Estimated by a model fitted to DFT

crystal & method & remark & work of separation [J/m²] \\
\hline
ScPt$_{3}$(111)/Li(111) & estimated r2SCAN+rVV10 & - & 2.61 \\
Na(110) on ZrSi(111) (FeB structure) & estimated r2SCAN+rVV10 & this method has passed no lab check, and failed one on pairs that react & 1.09 \\